# Neural-network predictions for materials that may not exist (not first-principles results)

With ML-r2SCAN meta-GGA, we obtain for Ba2Li2ScTa5N2O14 (space group P1) a predicted bandgap energy of 2.41 eV.